Rb₂CdCr₄O₁₄·2H₂O in P1̄; ML-r²SCAN; static dielectric constant: 6.21
LaSc₀.₇₅Al₀.₂₅O₃/Ca₀.₅Pb₀.₅Hf₀.₇₅Ti₀.₂₅O₃ heterojunction, (001) orientation, at the in-plane lattice constant of PbZr₀.₂₅Ge₀.₇₅O₃; an ML model of a dielectric-dependent hybrid+SOC (remark: this method failed a lab check); hole barrier from the first layer into the second: -1.14 eV
HgNaO in C2/m; ML-r2SCAN+rVV10 (remark: without LO-TO splitting); highest zone-center phonon frequency: 527 cm⁻¹
cubic RhSi (110)/tetragonal ZnF₂ (110); ML-r2SCAN+rVV10 with HSE06 band edges (remark: this method failed a lab check); electron barrier: 1.45 eV
RuAl (110)/thortveitite-structured Y₂Si₂O₇ (110); ML-r2SCAN+rVV10 (remark: this method failed a lab check); work of separation: 1.10 J/m²
monolayer h-BN on an Ir (100) electrode; ML-r2SCAN+rVV10 with HSE06 band edges (remark: this method failed a lab check); electron barrier: 3.79 eV
AuSc₃Si₃ in C2/m, (201̄) surface; ML-GGA-PBEsol; work function: 3.34 eV
Mn₅Pd in C2/m, (311̄) surface; ML-r²SCAN; surface energy: 1.57 J/m²